Neural-network predictions

We ran an ML model of a dielectric-dependent hybrid + spin-orbit coupling on the interface of β-Ga1.25Al0.75O3 with β-Ga0.5Al1.5O3, pseudomorphic on β-In0.25Ga1.75O3(010) (remark: this method failed a lab check) and found that its valence band offset E_v(β-Al0.75Ga1.25O3) − E_v(β-Al1.5Ga0.5O3) is 0.17 eV.

We ran ML-r2SCAN+rVV10 on SrMgSn in P6_3mc and found that its predicted bandgap is 0.00 eV.

When monolayer HfS2 on Y(10-10) is calculated with ML-r2SCAN+rVV10 with HSE06 band edges (remark: this method failed a lab check), the Schottky barrier to the conduction band is 0.38 eV.

We ran ML-r2SCAN+rVV10 with HSE06 band edges on CuZn(110) on Si-ended La2SiO5(010) (X1 oxyorthosilicate structure) and found that its Schottky barrier to the conduction band is 2.31 eV.

We ran ML-r2SCAN+rVV10 on the ZrO2(100) (Pca2_1)/YbHg(110) (Pm-3m) interface, lattice match 2 (remark: this method failed a lab check) and found that its work of separation is 1.87 J/m2.

When the interface of In0.0625Al0.625Ga0.3125N with In0.1875Al0.4375Ga0.375N, pseudomorphic on In0.25Al0.75N(10−10) is calculated with ML-HSE06 + spin-orbit coupling (remark: this method failed a lab check), the conduction band offset E_c(In0.1875Al0.4375Ga0.375N) − E_c(In0.0625Al0.625Ga0.3125N) is -0.50 eV.

We ran ML-DFT-r2SCAN on the (010) surface of Pd8Ga2Se in C2/m and found that its γ_surf is 1.20 J/m2.

When amorphous Ge45In19Se36 is calculated with ML-r2SCAN+rVV10 (remark: a learned potential made the glass), the Young's modulus E is 45.7 GPa.

When the (310) face of SnSiO4 in I4_1md (from the bulk band edges) is calculated with ML-DFT-HSE06, the ionization potential (IP) is 8.74 eV.

We ran ML-DFT-r2SCAN on SrSc3NbCo4P5 in R3m and found that its predicted bandgap is 0.00 eV.

We ran ML-DFT-r2SCAN on ScCu2Cs3 in P4/mmm and found that its plasma energy is 2.51 eV.

When HfGa2 in contact with Cd2SeTe(001) is calculated with ML-DFT-r2SCAN, the specific interfacial energy is 0.51 J/m2.

When a neutral O vacancy in Re2Lu2O7 in P-1 (O-rich) is calculated with ML-DFT-r2SCAN, the formation energy is 4.65 eV.

When a-InWSnOx (In:W:Sn = 66:21:13) is calculated with ML-DFT-r2SCAN (remark: a learned potential made the glass), the static relative permittivity is 16.2.

We ran ML-DFT-r2SCAN on a-Ge-Zn-Y-O-N (cation ratio Ge:Zn:Y = 83:11:6, N/(N+O) = 0.3) (remark: a learned potential made the glass) and found that its static relative permittivity is 10.1.

We ran an ML model of a dielectric-dependent hybrid + spin-orbit coupling on the interface of NaSb0.75Ta0.25O3 with SrGeO3, pseudomorphic on SrTiO3(001) (remark: this method failed a lab check) and found that its conduction band offset E_c(SrGeO3) − E_c(NaTa0.25Sb0.75O3) is -1.45 eV.